| Formula | Space group | Method | Double refraction |
|---|---|---|---|
| tetragonal MnLiP | P4/nmm, tetragonal | ML-HSE06 | 0.292 |
| ThTi2O6 | C2/m | ML-r2SCAN+U and HSE06 | 0.103 |
| rhombohedral NiZn2F6 | R3, rhombohedral | ML-HSE06 | 0.013 |
| monoclinic In2F3 | C2/m, monoclinic | ML-r2SCAN | 0.228 |
| monoclinic Cr2CuCaRa2F14 | C2/c, monoclinic | ML-r2SCAN+U and HSE06 | 0.019 |
| orthorhombic In4Ca11Te3S20 | Pmm2, orthorhombic | ML-r2SCAN | 0.339 |
| triclinic SnZn7P6 | P-1, triclinic | ML-r2SCAN | 0.134 |
| orthorhombic KNaH2C4O4 | Pna2_1, orthorhombic | ML-r2SCAN | 0.116 |
| CeV2O7 | P-4b2 | ML-r2SCAN+U, of the electrons alone, at long wavelengths | 0.159 |
| monoclinic RbSCs | P2_1/m, monoclinic | ML-HSE06 | 0.027 |
| monoclinic WMgScNaO6 | P2_1, monoclinic | ML-HSE06 | 0.066 |
| monoclinic ZnBa2AsN | P2_1/m, monoclinic | ML-HSE06 | 0.521 |